Estimated by a model fitted to DFT

At the surrogate HSE06 level, the K interstitial adjacent to Fe at the Zr position (K_{i}–Fe_{Zr}) in monoclinic ZrO2 (P21/c) (remark: shallow levels aren't counted) shows an ε(3+/2+) − Ev of 0.12 eV.
According to estimated HSE06, Ga on N's site next to Ge on Ga's site in wurtzite GaN (P63mc) (remark: shallow levels aren't counted) has an ε(5+/3+) − Ev of 0.28 eV.